Machine-learning estimates, not calculations

With ML-estimated r²SCAN+rVV10, we obtain for hexagonal silver cobalt oxide (101̄0) covered by β-PbF₂(110) a work of separation of 0.5 J m-2.

With ML-estimated r²SCAN+rVV10, we obtain for tetragonal bismuth oxyfluoride (001) covered by fcc gold(100) (remark: this method failed a lab check: work of separation) a work of separation of 0.58 J m-2.

With ML-estimated r²SCAN+rVV10, we obtain for cubic lanthanum dihydride (111) covered by hexagonal ZrNi₃(0001) a work of separation of 2.24 J m-2.

With ML-estimated r²SCAN+rVV10, we obtain for TiAl(101) on AlN(11−20) (wurtzite structure) (remark: this method failed its lab check) a work of separation of 2.26 J m-2.

Calculations on tetragonal CuAu(110) covered by hexagonal cobalt(0001) with ML-estimated r²SCAN+rVV10 yield a work of separation of 3.29 J m-2.

Calculations on face-centered cubic silver(111) covered by orthorhombic Ag₃Sn(021) with ML-estimated r²SCAN+rVV10 yield a work of separation of 1.96 J m-2.

With ML-estimated r²SCAN+rVV10, we obtain for palmierite-type strontium orthovanadate (011̄2) covered by tetragonal dimolybdenum boride (101) (remark: this method failed a lab check: work of separation) a work of separation of 1.54 J m-2.

With ML-estimated r²SCAN+rVV10, we obtain for orthorhombic Gd₃NbO₇(010) covered by cubic Laves phase HfMo₂(100) (remark: this method failed a lab check: work of separation) a work of separation of 1.97 J m-2.

With ML-estimated r²SCAN+rVV10, we obtain for rock-salt nickel oxide (100) covered by orthorhombic chromium monoboride (010) (remark: this method failed a lab check: work of separation) a work of separation of 3.57 J m-2.

With ML-estimated r²SCAN+rVV10, we obtain for tetragonal ditantalum silicide (211) covered by NaCl-type holmium monosulfide (100) a work of separation of 1.99 J m-2.

Calculations on cubic yttrium dihydride (111) covered by B2 TiRe(110) with ML-estimated r²SCAN+rVV10 yield a work of separation of 2.81 J m-2.

Calculations on cubic tantalum carbide (100) covered by rutile iridium oxide (110) with ML-estimated r²SCAN+rVV10 yield a work of separation of 2.94 J m-2.

Calculations on hexagonal zinc sulfide (0001)B covered by orthorhombic Bi₂TeO₆(010) with ML-estimated r²SCAN+rVV10 yield a work of separation of 0.73 J m-2.

Calculations on L12 HfIr₃(111) covered by cubic trivanadium silicide (111) with ML-estimated r²SCAN+rVV10 yield a work of separation of 4.9 J m-2.

With ML-estimated r²SCAN+rVV10, we obtain for orthorhombic zinc germanium nitride (010) covered by B2 TbMg(100) (remark: this method failed a lab check: work of separation) a work of separation of 3.69 J m-2.

Calculations on orthorhombic Ir₃Si₄(100) covered by cubic TbHg(100) with ML-estimated r²SCAN+rVV10 yield a work of separation of 3.55 J m-2.